Machine-learning estimates, not calculations

Formula, Space group, Case, Theory, Result
TiO2, -, "Mo interstitial in charge state +2, anatase", surrogate HSE06, hopping barrier for long-range diffusion 1.63 eV
ZnTe, F-43m, "S in interstitial configuration in the +2 charge state, zinc-blende", surrogate HSE06, migration barrier 0.86 eV
TiSi2, Fddd, "Mg substituting Ti and migrating via a Ti vacancy, C54", surrogate r2SCAN, migration energy 3.87 eV
GaP, F-43m, "Mn migration by the interstitial mechanism, zinc-blende, charge 0", surrogate r2SCAN, energy barrier for diffusion (excluding formation) 0.56 eV
ZnSe, F-43m, "migration of interstitial Fe, zinc-blende, charge +2", surrogate r2SCAN, migration barrier 0.56 eV
WSe2, -, "interstitial Si carrying total charge 0, bulk 2H", ML-estimated HSE06, migration energy 0.98 eV
BAs, F-43m, "zirconium migration by the vacancy mechanism, zinc-blende, on B's site, paired with a vacancy of B, charge 0", ML-estimated r2SCAN, energy barrier for diffusion (excluding formation) 4.09 eV
La2O3, P-3m1, "migration of interstitial Ta, hexagonal, charge +2", ML-predicted r2SCAN, activation energy for migration 1.76 eV
monoclinic HfO2, -, "diffusion of interstitial vanadium, charge state 0", surrogate DFT-r2SCAN, migration barrier 2.54 eV
SiC, F-43m, "Re migration by the vacancy mechanism, 3C, on Si's site, paired with a vacancy of Si, charge -1", estimated r2SCAN, migration barrier 4.16 eV
AlN, P63mc, "+5 state of P in interstitial configuration, wurtzite", ML-estimated HSE06, migration enthalpy 3.15 eV
Ga2O3, -, "P on O moving with a neighbouring V_O in charge state +3, β-phase", ML-HSE06, migration enthalpy 2.2 eV
SnO, -, "S_int in the 0 charge state, tetragonal", ML-r2SCAN, migration enthalpy 0.85 eV
tetragonal ZrO2, -, +2 state of interstitial Ta atoms, surrogate r2SCAN, migration energy 2.2 eV
Al2O3, R-3c, "interstitial Sr atom in charge state +2, corundum", surrogate r2SCAN, hopping barrier for long-range diffusion 3.16 eV
Rh, Fm-3m, "Ge_Rh–V_Rh complex, fcc", ML-estimated r2SCAN, migration barrier 1.51 eV